The (210) surface of YIrSi (P213) was studied in ML-DFT (r2SCAN), where its surface energy equals 1.68 J/m².
Hf3Pd2Si3 (Cmcm) was studied in ML-DFT (r2SCAN), where its formation energy equals -0.87 eV per atom.